Estimated by a model fitted to DFT

With ML-r2SCAN, we obtain for the +2 state of diffusing N interstitials in SiC (3C) an activation energy for migration of 2.38 eV. With surrogate r2SCAN meta-GGA, we obtain for vanadium hopping between interstitial positions in LiTaO3 in R3c (rhombohedral, doubly positive) a migration barrier of 2.02 eV. With surrogate r2SCAN, we obtain for diffusing B interstitials in fcc Ir a migration barrier of 1.38 eV. Calculations on Pd_i(+2) in BN (zinc-blende) with ML-r2SCAN yield a diffusion barrier of 1.91 eV. With surrogate r2SCAN, we obtain for Br substituting Ge and migrating via a Ge vacancy, q = +1 in Ge in Fd-3m (diamond-cubic) a migration barrier of 1.53 eV. Calculations on vacancy-assisted Sb on Al sites (with V_Al) carrying total charge -3 in Al2O3 (corundum) with estimated r2SCAN yield a migration enthalpy of 2.59 eV. With estimated r2SCAN, we obtain for the +3 state of mobile interstitial Co in GeO2 in P3121 (α-quartz) a migration barrier of 0.54 eV. Calculations on Br in interstitial configuration [+3] in Y3Al5O12 (garnet) with ML-predicted HSE06 yield a migration barrier of 1.5 eV.